{"compound": "La6Mn5Mg", "space_group": "Immm", "method": "ML-r²SCAN", "spectral reflectance R(λ) at 650 nm [%]": 59.2}
{"compound": "Sc3WO6(AsO3)", "space_group": "P6_3", "method": "ML-r²SCAN", "longitudinal d_max [pC/N]": 7.2}